Output of a DFT surrogate

With ML-r2SCAN+rVV10, we obtain for the (010) surface of AgBiO2 (Ibam) an IP of 4.78 eV.
With ML-r²SCAN, we obtain for the (01-12) surface of RbHg2AlTe4 (P3121) an IP of 5.16 eV.
Calculations on the (20-3) ZnHgSi3P5 surface (C2, #5) with ML-r²SCAN yield an IP of 5.36 eV.
Calculations on the (10-1) Ba2MgTeO6 surface (P-1, #2) with ML-r²SCAN yield an IP of 4.38 eV.
Calculations on the (130) EuLu2O4 surface (Pnma, #62) with ML-r²SCAN yield an IP of 1.99 eV.
Calculations on a (100) slab of CaMgSiO4 (calcium magnesium orthosilicate) (Pnma, #62) with ML-r²SCAN yield an IP of 4.24 eV.
Calculations on the (0001) WSi2P4 surface (P63/mmc, #194) with ML-r²SCAN yield an IP of 5.46 eV.
With ML-r²SCAN, we obtain for a (11-20) slab of KIO3 (potassium iodate) (R3m, #160) an IP of 6.39 eV.
With ML-r²SCAN, we obtain for the (10-17) Ni3Cr4NbO12 surface (R3, #146) an IP of 5.19 eV.
Calculations on the (0001) SrPa2O6 surface (P-31m, #162) with ML-r²SCAN yield an IP of 5.03 eV.
With ML-r²SCAN, we obtain for the (001) surface of Mg3Nb4O13 (P4/mmm) an IP of 7.09 eV.
Calculations on the (001) ordered FrK1.75Rb0.25As surface (I-4m2, #119) with ML-r2SCAN+rVV10 yield an IP of 1.65 eV.
Calculations on the (001) C32H24N2O2 surface (C2, #5) with ML-r2SCAN+rVV10 yield an IP of 4.85 eV.
With ML-r2SCAN+rVV10, we obtain for the (100) surface of K5InO4 (Pbca) an IP of 2.56 eV.
With ML-r²SCAN, we obtain for the (11-1) RbAlH4 surface (P21/c, #14) an IP of 6.06 eV.
With ML-r2SCAN+rVV10, we obtain for the (0001) RbRuCl6 surface (R-3m, #166) an IP of 7.06 eV.
Calculations on a (0001) slab of MgSiO3 (magnesium metasilicate) (R-3c, #167) with ML-r²SCAN yield an IP of 5.55 eV.
Calculations on the (100) surface of YNb3O9 (P21/m) with ML-r²SCAN yield an IP of 7.65 eV.
Calculations on a (0001) slab of SrSb2O6 (strontium metaantimonate) (P-31m, #162) with ML-r2SCAN+rVV10 yield an IP of 5.06 eV.
Calculations on the (010) surface of B16TeSe15 (Cm) with ML-r²SCAN yield an IP of 5.30 eV.
With ML-r2SCAN+rVV10, we obtain for the (01-18) KTl2InBr6 surface (R-3, #148) an IP of 6.60 eV.
With ML-r²SCAN, we obtain for the (30-1) ordered MgSiSb1.5P0.5 surface (C2, #5) an IP of 5.09 eV.
With ML-r2SCAN+rVV10, we obtain for the (11-1) NbDyO4 surface (P21/c, #14) (remark: 4f levels left out) an IP of 7.19 eV.
With ML-r²SCAN, we obtain for the (001) K2LiH6N3 surface (P2221, #17) an IP of 3.46 eV.